Estimated by a model fitted to DFT

## ZrO2 (P42/nmc), Co migration by the interstitial mechanism, tetragonal, charge +3
ML-r2SCAN results
hopping barrier for long-range diffusion: 2.48 eV